Machine-learning estimates, not calculations

formula; method; remark; work of separation [J/m²]
Mg(10-11)/MgH2(100) interface; surrogate r2SCAN+rVV10; this method failed a lab check: work of separation; 0.7
NbC(100)/CaBr2(010) interface; surrogate r2SCAN+rVV10; this method failed a lab check: work of separation; 0.4
P63/mmc Ti(10-10) on P63/mmc NiAs(10-11); surrogate r2SCAN+rVV10; -; 4.1
Pd(111)/InTe(110) interface; surrogate r2SCAN+rVV10; -; 2.3
Li2CeN2(0001)/MgO2H2(0001) interface; surrogate r2SCAN+rVV10; -; 0.8
Re(0001)/hexagonal Co(10-10) interface; surrogate r2SCAN+rVV10; -; 4.7
PdCoO2(01-12)/AgScSe2(10-10) interface; surrogate r2SCAN+rVV10; this method failed a lab check: work of separation; 1.2
R-3 La4Ti3O12(10-14) on P4/nmm CaHCl(001); surrogate r2SCAN+rVV10; -; 0.4
La(001) in contact with V-terminated VB2(0001); surrogate r2SCAN+rVV10; this method has passed no lab check, and failed one on pairs that react; 2.8
Na(110)/Nb2Se3(10-1) interface; surrogate r2SCAN+rVV10; -; 1.2
Mo(110)/Lu2Si2O7(110) interface; surrogate r2SCAN+rVV10; this method failed a lab check: work of separation; 1.3
Ba2ZnAs2(010)/SnO2(110) interface; surrogate r2SCAN+rVV10; -; 1.3